Surrogate-model predictions

| Crystal | Space group | Case | Theory | Remark | Result |
|---|---|---|---|---|---|
| wurtzite aluminum nitride | - | Se interstitial migration, doubly negative | ML-estimated HSE | - | migration barrier 1.34 eV |
| 4H-silicon carbide | - | pair made of Cl in an interstitial position and Ti incorporated on the C sublattice | ML-predicted HSE | shallow levels aren't counted | trap level E$_t$ − E$_v$ (+2/+1) 0.61 eV |
| C | Fd-3m | Bi on C's site next to interstitial F | ML-estimated HSE | shallow levels aren't counted | trap level E$_t$ − E$_v$ (-1/-2) 4.7 eV |
| α-quartz silica | #154 | pair made of K in an interstitial position and Sc incorporated on the Si sublattice | ML-predicted HSE | - | E$_b$ for neutral defects (isolated defects minus complex) 7.42 eV |